Estimates, from a fitted model

For each compound: ML-estimated bandgap [eV]; ML-estimated total thermal conductivity [W/(m K)]; ML-estimated volume per atom V₀ [Å³/atom]; ML-estimated Vickers hardness [GPa]
NaInTe₁.₉₅Se₀.₀₅O₆ is 4.1 1.46 14.79 3.55
As₂O₁₅S₅ is 4.7 2.16 15.07 2.12
Ba₃Bi₁.₀₆N₀.₉₇S₀.₀₀₁O₀.₀₄₉ is 0.8 0.92 33.8 2.00
EuMnZnP2 is 1.0 2.75 20.2 4.65
Br₅Cd₂I₄Tl₅ is 2.9 0.275 34.4 0.431
Bi₃ISe₇Tl₂ is 0.8 0.432 29.6 0.71
Bi₄In₂Pb₄Se₁₃ is 0.54 0.496 28.0 0.75
Ba₃Bi₂S₉W is 1.5 0.57 26.6 1.55
In₆MgO₁₀ is 3.5 9.1 12.75 9.0
CuNb₂S₆ is 0.9 4.39 19.19 3.07
Ba₂Er₁.₆In₀.₄O₅ is 4.5 1.22 17.19 6.3
Cs0.03Mg0.97O is 7.5 23.4 9.79 9.2
H₆C₂SeSCl₀.₀₈Br₁.₉₂ (P2₁/c) is 2.9 1.13 15.08 0.88
Ba₀.₁₃Sr₁.₈₇ZnWO₆ is 3.7 2.44 12.62 7.9
Al₀.₁Ga₁.₉O₃ is 5.1 8.0 10.43 13.6
Ca₉Fe₂Na₉Nb₃O₂₄ is 2.8 2.07 13.19 4.81
Ge₂InLiSe₆ is 2.2 1.04 25.8 2.41
OPdS is 1.3 12.9 16.12 4.60
Rb4Sn3PbI12 (Pnma) is 1.4 0.268 43.6 0.476
Cu0.009K0.001Bi2Te2Se is 0.28 0.88 32.3 1.04
AgBaS₃Y is 2.6 1.18 24.1 2.33
Ge₂Na₄Se₆Zn is 2.5 0.73 24.6 2.02
CdSi₀.₀₁C₀.₉₉O₃ is 4.8 3.28 11.39 2.64
K2As1.6SnP0.4S6 is 2.0 0.80 26.1 0.66
CuMnO₆Y₂ (P2₁/c) is 1.4 2.57 11.08 10.8
Br₂SeY is 2.4 1.63 30.8 1.10
K₂Nb₁₅O₃₂ is 0.60 2.16 12.50 10.8
La₂Sc₀.₀₆₉₃Ga₀.₂₆₀₇SbS₅ is 1.8 0.90 24.1 2.40
BN₂O₂₂P₃Ta₄ is 3.9 2.38 13.78 5.8
Mn0.98Bi0.02O is 3.6 6.5 11.18 4.50
Cu₀.₉₄Cs₀.₀₆NbN₂ is 1.4 9.2 12.78 9.4
LiRhSe2 is 0.74 2.76 17.90 2.48